Learned estimates of DFT results.

When migration of the Zr vacancy in PRhZr in Pnma (path: the easiest) is calculated with ML-r2SCAN on a learned potential's paths, the migration barrier is 3.2 eV.
We ran ML-RPBE on the (11-20) surface of AuPdSn$_{2}$ in P-3m1 and found that its surface energy is 0.6 J/m2.
We ran ML-r2SCAN, from the Fermi surface on C$_{3}$CrTa$_{2}$W in P-3m1 and found that its mean plasma frequency is 3.1 eV.
When paired Al-on-Ta and Ta-on-Al antisites in AlGd$_{3}$O$_{36}$Ta$_{12}$ in Cm (charge: 0) is calculated with ML-DFT-r2SCAN, the energy to exchange two nearby atoms is 1.0 eV.
When amorphous Si57Mg26Sc17 oxide is calculated with ML-DFT-r2SCAN (remark: a learned potential made the glass), the estimated gap with tail states is 4.3 eV.
When amorphous N52La48 oxynitride with 30% N is calculated with ML-r2SCAN+rVV10 (remark: a learned potential made the glass), the formation energy is -2.2 eV/atom.
When interstitial C in Mg2C in Fm-3m is calculated with an ML model of the study of a defect (r2SCAN, against HSE06's band edges, with one trapped carrier's self-interaction removed) (remark: further charges may be stable), the defect's formation energy in mid-gap, under the growth that favours it is 2.6 eV.
When FePa$_{2}$Se$_{4}$ in Cm is calculated with ML-DFT-HSE06, the estimated band gap is 0.2 eV.
When O$_{4}$RhV$_{5}$ in P-3 is calculated with ML-DFT-r2SCAN, the bulk modulus is 185 GPa.
When Cu$_{2}$H$_{8}$N$_{3}$O$_{4}$Si$_{13}$ in Cc is calculated with ML-r2SCAN+rVV10, the hole mass is 3.0 m_e.
When amorphous Ge45As14Te41 is calculated with ML-r2SCAN with HSE06's shift (remark: a learned potential made the glass; this method failed a lab check), the estimated Tauc gap is 0.4 eV.
When N$_{44}$B$_{35}$Ge$_{21}$ glass (mass density 2.098 g cm⁻³) is calculated with ML-r2SCAN+rVV10 (remark: a learned potential made the glass), the Young's modulus is 122 GPa.
When Fe$_{4}$Ge$_{3}$O$_{16}$Sn$_{4}$Zn in Pna2$_{1}$ is calculated with ML-r2SCAN+U, the formation energy is -1.6 eV/atom.
We ran ML-r2SCAN+U on Be$_{3}$ClCs$_{4}$O$_{12}$V$_{3}$ in P-43n and found that its static dielectric constant is 7.
When amorphous Al$_{2}$O$_{3}$ covered by HfLa is calculated with ML-DFT-r2SCAN (remark: a learned potential made the glass), the unrelaxed work of separation is 2.9 J/m².
We ran ML-DFT-r2SCAN on AgScTe$_{2}$ in I-42d and found that its static dielectric constant is 10.
When 1L-α-In$_{2}$Se$_{3}$ (tetrahedral In down) in contact with Mo (110) is calculated with ML-r2SCAN+rVV10, the unrelaxed work of separation is 5.2 J/m².
When InMo$_{2}$O$_{8}$Rb in Cmmm is calculated with ML-DFT-r2SCAN, the electronic permittivity by r2SCAN is 3.7.
When a neutral Sn vacancy in CoSn2 in Fm-3m (Sn-rich) is calculated with ML-DFT-r2SCAN, the formation energy is 1.5 eV.
When the (120) surface of Al$_{2}$As$_{3}$Gd in Pmn2$_{1}$ is calculated with ML-DFT-r2SCAN, the surface energy is 0.7 J/m2.
When Si$_{0.61}$B$_{0.39}$O$_{0.69}$N$_{0.74}$ glass is calculated with ML-r2SCAN+rVV10 (remark: a learned potential made the glass), the Young's modulus is 125 GPa.
We ran ML-r2SCAN+rVV10 with HSE06 band edges on Pm-3m LaCd(111) on Immm K2PtS2(011) (remark: this method failed a lab check) and found that its electron barrier is 0.3 eV.
We ran ML-r2SCAN+D3 on Te$_{49}$Sb$_{32}$Ge$_{19}$ glass (remark: a learned potential made the glass) and found that its formation energy is 0.0 eV/atom.
We ran ML-r2SCAN+rVV10 on monolayer GeSe on Cu3Au(111) and found that its unrelaxed work of separation is 1.1 J/m².
We ran ML-DFT-r2SCAN on Ti12Fe3Ni2C11 in R-3m (remark: without LO-TO splitting) and found that its highest zone-center phonon frequency is 728 cm-1.
When F$_{12}$V$_{2}$Zn in P2$_{1}$ is calculated with ML-r2SCAN+U+rVV10, the bulk modulus is 22 GPa.
We ran ML-r2SCAN+rVV10 with HSE06 band edges on F-43m GaP (111)A on C2/c GdNbO$_{4}$ (22-1) (remark: 4f levels left out) and found that its valence offset (film less substrate) is 3.4 eV.
We ran ML-DFT-r2SCAN on the (210) surface of GaNbZn$_{2}$ in Fm-3m and found that its work function is 4.3 eV.
We ran ML-DFT-r2SCAN on Ca24Sc16GaPd7 in P3 and found that its plasma frequency is 1.3 eV.
When the (100) surface of Na2GaH5 in C2/c is calculated with ML-r2SCAN+rVV10, the surface energy is 0.3 J/m2.
We ran ML-r2SCAN with HSE06 band edges on NiAl deposited on Si (100), with P segregated at the interface (remark: this method failed a lab check) and found that its electron barrier is 0.4 eV.
When Ge$_{16}$TaV$_{15}$ in Cm is calculated with ML-DFT-r2SCAN, the estimated band gap is 0.0 eV.